According to ML-DFT-r2SCAN, In7BaO12 in R-3 has a K_0 of 145 GPa.
At the ML-DFT-r2SCAN level, KSm(SO4)2·H2O in P2_1/c shows a hole mass of 22 m_0.
According to ML-HSE06 + spin-orbit coupling, the interface of In0.0625Al0.9375As0.4375P0.5625 with In0.9375Ga0.0625As0.5P0.5 on a (001) AlP substrate (remark: this method failed a lab check) has a valence band offset ΔE_v (positive if lower in the second layer) of -0.9 eV.
At the ML-r2SCAN+U level, Ca2YWO6 in P2_1/c shows a hole mass of 5 m_0.